At the ML-r²SCAN+U level, MnP2Se6 (space group C2/c) shows a distance to the next valence band of its spin of 0.020 eV.